Approximate values from a learned model:

At the ML-r2SCAN+rVV10 with HSE06 band edges level, a film of fluorite-type HgF2(111) on olivine-type Ca2GeO4(010), fit 2 shows a valence band offset ΔEv (positive if lower in Ca2GeO4) of -0.87 eV.

At the ML-r2SCAN+rVV10 level, Ba5Sc5As2Se8 in P42/nmc shows an estimated VBM–CBM gap of 0.00 eV.

According to ML-r2SCANh, Cu2TcI6 in R-3 has a static relative permittivity of 10.0.

At the ML-r2SCANh level, ZnP2 in C2 shows a static relative permittivity of 10.0.

At the ML-PBE0 level, Cr incorporated on the Hf sublattice in ferroelectric orthorhombic HfO2 (remark: further charges may be stable) shows a charge-state transition level (0/-) referenced to the VBM of 1.69 eV.

At the ML-DFT-r2SCAN level, a-SiO2/(Ba,Mo)Ox/a-HfO2 (Ba:Mo = 50:50 in the interlayer) (remark: a learned potential made the glass; this method failed a lab check; the HfO2 is largely crystalline) shows a threshold-voltage change (ΔVTH) of -0.851 V.

At the ML-DFT-r2SCAN level, Zr6TaRe3OsN8 (011) in Imm2 shows a work function of 3.75 eV.

According to ML-DFT-r2SCAN, Ba3Al3Ge2TaO14 in P321 (remark: without LO-TO splitting) has a maximum zone-center phonon frequency (no LO-TO splitting) of 897 cm-1.

According to ML-HSE06+SOC, the junction between Al0.125Ga0.875N and In0.125Al0.25Ga0.625N on Al0.5625Ga0.4375N(10−10) (remark: this method failed a lab check) has a valence band offset ΔEv (positive if lower in In0.125Al0.25Ga0.625N) of -0.10 eV.

According to ML-r2SCAN+rVV10, a-B2O3-TiO2-La2O3 (27.6 mol% TiO2 and 4.3 mol% La2O3, balance B2O3) (remark: a learned potential made the glass) has a ΔEf of -2.73 eV atom⁻¹.

According to ML-r2SCAN+rVV10, the MnAgP2Se6 bilayer (remark: this method failed a lab check) has a work of separation of 0.267 J m-2.

At the ML-DFT-r2SCAN level, Y7Pd2Se2 in Imm2 shows a resistivity ρ at 300 K of 145 μΩ-cm.